Formula & Space group & Case & Method & Remark & Result \\
\hline
amorphous SiO2/HfO2 with a mixed-oxide dipole layer (50% Sc, 50% Y) & - & - & ML-r²SCAN & a learned potential made the glass; this method failed a lab check; the HfO2 is largely crystalline & threshold shift -0.26 V \\
Rh(111) contact to monolayer WS2 & - & - & ML-r²SCAN+rVV10 with HSE06 band edges & this method failed a lab check & electron barrier 0.9 eV \\
La0.44Ti0.29Zr0.27Ox glass & - & - & ML-r²SCAN+rVV10 & a learned potential made the glass & density 5.5 g/cm³ \\
BaB12H12 & R-3 & - & ML-HSE & - & estimated band gap 6.6 eV \\
CaAg2Al2 & I4/mmm & - & ML-r²SCAN & - & plasma frequency 6.5 eV \\
LaGd15Bi16O48 & R3 & - & ML-r²SCAN & - & electronic permittivity 4.9 \\
BaSrCu2Se4 & P-3m1 & - & ML-r²SCAN & - & formation energy -1.2 eV/atom \\
GdY3Tm3CoTe12 & P31m & Gd and Tm on each other's sites, charge: 0 & ML-r²SCAN & - & energy to exchange two nearby atoms -0.2 eV \\
Y2MoO6 & P-421m & - & ML-HSE & without LO-TO splitting & highest zone-center phonon 923 cm-1 \\
ZrNb4S8 & P63/mmc & - & ML-r²SCAN & - & formation energy -1.5 eV/atom \\
Y2In/ZnTe(001) & - & - & ML-r²SCAN & - & interface energy -1.1 J/m² \\
ordered PdSb0.25As0.75 & P-6m2 & - & ML-r²SCAN & - & formation energy -0.3 eV/atom \\
Zr(10-10) contact to monolayer Bi2Te3 & - & - & ML-r²SCAN+rVV10 with HSE06 band edges & this method failed a lab check & electron barrier -0.5 eV \\
ordered Pd3As0.0625P0.9375 (221) surface & Cm & - & ML-RPBE & - & adsorption energy of CO by RPBE -1.2 eV \\
KAsO2 & Cc & - & ML-r²SCAN & - & electron effective mass 1.7 m_e \\
TlMn2Te2 & Cmmm & - & ML-r²SCAN & - & bulk modulus 26 GPa \\